Surrogate-model predictions

| compound | theory | remark | W_sep [J/m^2] |
|---|---|---|---|
| P63mc ZnO(11-20) on I4/mmm BaO2(001) | estimated r2SCAN+rVV10 | - | 1.3 |
| Y2Ti2O7(100) (Fd-3m)/FeSe2(010) (Pnnm) junction | estimated r2SCAN+rVV10 | - | 0.8 |
| ZrSi2(021) (Cmcm)/ErMg(110) (Pm-3m) junction | estimated r2SCAN+rVV10 | - | 2.8 |
| CuAu(101) on an YF3(001) substrate | estimated r2SCAN+rVV10 | this method failed a lab check: a work of adhesion's change between two substrates | 0.6 |
| Sb2Te(0001) (P-3m1)/Ar(100) (Fm-3m) junction | estimated r2SCAN+rVV10 | this method failed a lab check: work of separation | 0.1 |
| P42/mnm Ti2N(111) on Fddd RuGa2(111) | estimated r2SCAN+rVV10 | this method failed a lab check: work of separation | 3.2 |
| CdSe(11-20) (P63mc)/KPrO2(10-14) (R-3m) junction | estimated r2SCAN+rVV10 | - | 0.6 |
| Rh(001) on PtSi(011) (MnP structure) | estimated r2SCAN+rVV10 | this method has passed no lab check, and failed one on pairs that react | 4.2 |
| MgPd(111) (Pm-3m)/K2PdCl6(111) (Fm-3m) junction | estimated r2SCAN+rVV10 | this method failed a lab check: work of separation | 1.6 |
| Si3Ge(112) (P-4m2) [diamond structure (110)]/Mg2Ge(110) (Fm-3m) junction | estimated r2SCAN+rVV10 | - | 1.8 |
| P4/mmm Ba2Nb5O9(001) on Fd-3m MgAl2O4(100) | estimated r2SCAN+rVV10 | this method failed a lab check: work of separation | 1.8 |
| Ca3WO6(001) (P21/c)/LiAlGe(110) (F-43m) junction | estimated r2SCAN+rVV10 | - | 1.1 |